ML estimates for real and hypothetical materials (not calculations).

Task: estimate the ML-r2SCAN+rVV10 result for orthorhombic Ba4Eu2Hf2NiBi3P3 in Cmc21.
Answer: estimated band gap 0.00 eV

Task: estimate the ML model of a dielectric-dependent hybrid + SOC result for a β-Ga1.75Al0.25O3/β-In0.5Al0.5GaO3 heterostructure, pseudomorphic on β-Al0.25Ga1.75O3(001) (remark: this method failed a lab check).
Answer: electron barrier from the first layer into the second -0.26 eV

Q: What does ML-HSE06 + SOC give for a CdTe0.6875Se0.3125/InSb heterostructure, pseudomorphic on GaSb(001) (remark: this method failed a lab check)?
A: The hole barrier from the first layer into the second is -0.99 eV.

Task: estimate the ML-r2SCAN+rVV10 result for TbAsS in Pnma (remark: 4f levels left out).
Answer: estimated band gap 0.00 eV

Task: estimate the ML-r2SCAN meta-GGA result for monoclinic Al3BP4O16 in P21.
Answer: energy of formation -2.75 eV per atom

Q: What does ML-r2SCAN+rVV10 with HSE06 band edges give for a vacant phosphorus site in tetragonal Be4P2S in P42/nmc (under the most favorable growth conditions for the defect) (remark: further charges may be stable)?
A: The formation energy with Fermi level in mid gap is 2.30 eV.

Q: What does ML-r2SCAN+rVV10 give for HgCdTe2(001) [zincblende (100)]/Nb3Te(100) (remark: this method failed a lab check)?
A: The work of separation is 1.99 J/m².

Q: What does an ML model of a learned potential give for silicon lanthanum niobium oxynitride glass (La/(Si+La+Nb) = 0.41, Nb/(Si+La+Nb) = 0.08, N/(N+O) = 0.09)?
A: The density is 4.46 g/cm³.

Q: What does ML-r2SCAN meta-GGA give for the monoclinic LiTh2B3N6 (001) surface in C2/c?
A: The ionization potential is 4.08 eV.

Task: estimate the ML-r2SCAN+rVV10 with HSE06 band edges result for magnesium replacing aluminum in monoclinic Ag2Al2Te3Se in C2 (remark: further charges may be stable).
Answer: transition level above valence band (0/-1) 0.06 eV

Q: What does ML-r2SCAN+rVV10 give for the BaSO4(001)–Cr(110) interface (remark: this method failed a lab check)?
A: The work of separation is 0.65 J/m².

Task: estimate the ML-r2SCAN meta-GGA result for non-crystalline Co0.87Hf0.09B0.04 (remark: a learned potential made the glass).
Answer: formation energy 0.03 eV/atom

Task: estimate the ML model of a dielectric-dependent hybrid + SOC result for a β-Al0.5In0.25Ga1.25O3/β-Al1.5In0.25Ga0.25O3 heterostructure, pseudomorphic on β-Al2O3(010) (remark: this method failed a lab check).
Answer: hole barrier from the first layer into the second 0.37 eV

Task: estimate the ML-r2SCAN meta-GGA result for monoclinic Rb2HAsO4·2H2O in P21/c.
Answer: mean electron mass 0.52 electron masses

Q: What does an ML model of a learned potential give for Ga0.44Ge0.5As0.06 glass?
A: The density is 4.86 g/cm³.

Task: estimate the ML-r2SCAN+rVV10 result for amorphous Ga17Ti70S13 (remark: a learned potential made the glass).
Answer: density 4.96 g/cm³

Task: estimate the ML-r2SCAN meta-GGA result for tetragonal KSrIr3Si3 in P4/nmm.
Answer: plasma frequency 2.86 eV

Q: What does ML-r2SCAN meta-GGA give for hexagonal TmCo3N2 in P6/mmm?
A: The shear modulus is 93 GPa.

Task: estimate the ML-r2SCAN meta-GGA result for MgPd5Cu2 in I4/mmm.
Answer: plasma frequency 4.78 eV

Q: What does ML-HSE06 + SOC give for Al0.8125Ga0.1875As/Al0.875Ga0.125As on GaAs(001) (remark: this method failed a lab check)?
A: The electron barrier from the first layer into the second is -0.04 eV.

Q: What does ML-r2SCAN+rVV10 with HSE06 band edges give for 1L-PdSe2 supported on Au(100) (remark: this method failed a lab check)?
A: The electron barrier is 0.80 eV.

Q: What does ML-r2SCAN meta-GGA give for the (120) surface of Li3AlF6 in C2/m (from the bulk band edges)?
A: The ionization potential is 9.47 eV.

Q: What does ML-r2SCAN meta-GGA give for the Ru3Pb/a-HfO2 interface (remark: a learned potential made the glass)?
A: The unrelaxed work of separation is 0.37 J/m².

Q: What does ML-HSE06 hybrid DFT give for germanium replacing arsenic in cubic boron monoarsenide (BAs) in F-43m (remark: further charges may be stable)?
A: The transition level above valence band (0/-1) is 0.12 eV.

Q: What does ML-r2SCAN meta-GGA give for Ag2ZnSiO4 in Pc?
A: The hole mass is 5.1 m_e.

Q: What does ML-r2SCAN+rVV10 give for AlNS2Cl6 in P21/m?
A: The mean electron mass is 7.6 electron masses.

Task: estimate the ML-r2SCAN meta-GGA result for Si0.56Ta0.26Mg0.18O1.95 glass (remark: a learned potential made the glass).
Answer: formation energy -2.92 eV/atom

Q: What does an ML model of a dielectric-dependent hybrid + SOC give for KTa0.5Sb0.5O3/KTaO3 on KTaO3(001) (remark: this method failed a lab check)?
A: The hole barrier from the first layer into the second is -0.30 eV.

Task: estimate the ML-r2SCAN meta-GGA result for Si0.33Ti0.29Sr0.19La0.19O1.72 glass (remark: a learned potential made the glass).
Answer: static dielectric constant 14.2

Task: estimate the ML-r2SCAN meta-GGA result for rhombohedral LuZn3GaO6 in R3m.
Answer: mean lattice thermal conductivity with one isotope of each element at 300 K by the Boltzmann equation in r2SCAN 19.8 W/(m K)

Task: estimate the ML-r2SCAN+rVV10 with HSE06 band edges result for 1L-BiOBr supported on Pd(100) (remark: this method failed a lab check).
Answer: electron barrier -0.23 eV

Task: estimate the ML-r2SCAN meta-GGA result for the orthorhombic ZrPdCu (112) surface in Cmcm.
Answer: surface energy 1.77 J/m²